Estimated by a model fitted to DFT

With ML-r²SCAN+rVV10, we obtain for a film of lithium oxide (111) on SrGa$_2$Te$_4$(010) an ideal work of separation (W$_{sep}$) of 0.39 J m⁻².
With ML-r²SCAN+rVV10, we obtain for the fluorite-type thorium dioxide (110)–titanium aluminide (101) interface (remark: this method failed a lab check: a work of adhesion's change between two substrates) a separation work of 1.35 J m⁻².
With ML-r²SCAN+rVV10, we obtain for Cmcm YGe3(021) on Fm-3m Ir(111) an ideal work of separation (W$_{sep}$) of 3.56 J m⁻².
With ML-r²SCAN+rVV10, we obtain for a film of yttrium platinum antimonide (110) on lanthanum fluoride selenide (10-12) an ideal work of separation (W$_{sep}$) of 1.11 J m⁻².
With ML-r²SCAN+rVV10, we obtain for P63/mmc La(0001) on Fm-3m NaCl(100) (remark: this method failed a lab check: work of separation) an ideal work of separation (W$_{sep}$) of 0.3 J m⁻².
Calculations on a film of TaMoN(001) on lithium iodide (110) with ML-r²SCAN+rVV10 (remark: this method failed a lab check: work of separation) yield an ideal work of separation (W$_{sep}$) of 0.44 J m⁻².
Calculations on a film of osmium monosilicide (110) on Ag$_2$BaSnS$_4$(001) with ML-r²SCAN+rVV10 yield an ideal work of separation (W$_{sep}$) of 1.72 J m⁻².
With ML-r²SCAN+rVV10, we obtain for P-4m2 InGaSb2(100) [zincblende (110)] on Pm-3m Rb3AuO(110) an ideal work of separation (W$_{sep}$) of 0.53 J m⁻².